Machine-learning estimates, not calculations

P63/mmc Tm(0001) on Cmcm TiSi2(010); estimated r2SCAN+rVV10; separation work 3.7 J m-2
I4/mmm PbF4(001) on P-3m1 SnS2(0001); estimated r2SCAN+rVV10; separation work 0.2 J m-2
titanium monoselenide (10-10) (P63/mmc) covered by TiTc (110) (Pm-3m); estimated r2SCAN+rVV10; separation work 2.7 J m-2
gadolinium scandate (110) (Pnma) covered by tantalum dioxide (101) (P42/mnm); estimated r2SCAN+rVV10 (remark: this method failed a lab check: work of separation); separation work 2.6 J m-2
platinum diselenide (0001) (P-3m1) covered by Cu3Au (100) (Pm-3m); estimated r2SCAN+rVV10; separation work 1.5 J m-2
titanium monoboride (001) (Pnma) covered by trinickel phosphide (110) (I-4); estimated r2SCAN+rVV10; separation work 4.4 J m-2
Ru4Si3 (001) (Pnma) covered by AlTi4N3 (0001) (P63/mmc); estimated r2SCAN+rVV10; separation work 5.1 J m-2
holmium monosulfide (100) (Fm-3m) covered by tantalum phosphide (103) (I41md); estimated r2SCAN+rVV10; separation work 1.5 J m-2